Estimates, from a fitted model

# ML-estimated incompressibility [GPa]; ML-estimated average atomic volume [Å³]
Al2Cr3B = 168 11.64
SrGd2NiO5 (space group Immm) = 134 13.44
K2LaS3 = 31.1 29.7
ZrAlAu = 136 18.12
La0.6Nd1.4O3 = 129 16.04
Al4GeC4 = 167 11.73
La2CaIn2O7 = 140 14.25
YFe4Co12 = 160 12.53